These calculated values have been blurred a little, so none is exact

- boron nitride (P63/mmc), V_{N}-mediated C_{N} diffusion, hexagonal, neutral: approximate r²SCAN migration barrier (in all three dimensions) 6.09 eV
- yttria (Ia-3), diffusion of interstitial tin, bixbyite, neutral: approximate r²SCAN (remark: The lowest form's or the saddle's largest moves, in the smaller cell and then in HSE06, add up to over 0.8 Å, so HSE06's value is less sure) migration barrier (in all three dimensions) 1.82 eV
- gallium nitride (P63mc), diffusion of interstitial beryllium, wurtzite, +2 charge state: approximate HSE06 migration barrier (within the (0 0 1) plane) 1.16 eV
- SiC (F-43m), Br migration by the interstitial mechanism, 3C, charge +1: approximate r²SCAN (remark: r2SCAN's barrier changed by -0.31 eV from the smaller supercell to the larger, so it may not be converged in the cell's size; In r2SCAN a form with the displaced host atom further from the guest, or the host further rearranged, lies up to 0.4 eV below the lowest compact form) migration barrier (in all three dimensions) 1.29 eV
- lanthana (P-3m1), V_{O}-mediated S_{O} diffusion, hexagonal, +2 charge state: approximate r²SCAN migration barrier (within the (0 0 1) plane) 1.68 eV
- Al2O3 (R-3c), F migration by the interstitial mechanism, corundum, charge +1: approximate r²SCAN (remark: At the highest saddle the closed shell isn't the lowest electronic state) migration barrier (within the (0 0 1) plane) 2.15 eV
- HfO2 (Pca21), Si migration by the interstitial mechanism, polar orthorhombic, charge 0: approximate HSE06 migration barrier (along [0 0 1]) 1.07 eV